Within ML-r2SCANh, dicalcium silicate (Ca2SiO4) (Pnma, No. 62) is found to have a static dielectric constant κ of 7.3.